Answer: the room-temperature ML-estimated energy gap of Ag₄BeSi₂Se₇ is 2.11 eV.
Na₂Hg₆Se₇ is described by an ML-estimated energy gap of 0.73 electron-volts.
CeSeF is associated with an ML-estimated band gap energy of 2.01 eV.
// Ga₀.₂₆Al₀.₇₄As₀.₈₅Sb₀.₁₅: ML-estimated band gap is 1.7 eV
yeah RbCoO₂ has an ML-estimated band gap of 1.42 eV
One useful number: Rb₂V₃Ag₃O₉F₂ has an ML-estimated bandgap of 2.64 eV.
The room-temperature ML-estimated band gap energy of ZrGe₂C₃ is 1.5 eV.
Re: ML-estimated band-gap energy of NiBi₂O₄
It's 2.34 eV.
Typical value at room temperature, ML-estimated energy gap of BeV1.7P0.3O6: 2.35 eV
For Cs₃GaTe₃, the room-temperature ML-estimated band-gap energy is 2.6 eV.
Ga₁.₁₃Al₀.₈₇O₃ — ML-estimated band gap: 5.03 electron volts
The ML-estimated bandgap associated with Hf0.729Fe0.081Se2 is 0.8 electronvolts.
Panel (b): K₆Ta₀.₈₉Nb₃.₁₁S₂₅, room-temperature ML-estimated band gap energy 2.10 electron-volts.
We study Ga₁.₁₆Cu₀.₈₄Se₂.₀₁, whose ML-estimated E_g is 1.18 electron volts.
GaSbTe₀.₀₀₃ possesses an ML-estimated fundamental band gap of 0.58 electron volts.
Quick answer: CdAs2S4 has a room-temperature ML-estimated band-gap energy of 2.5 eV.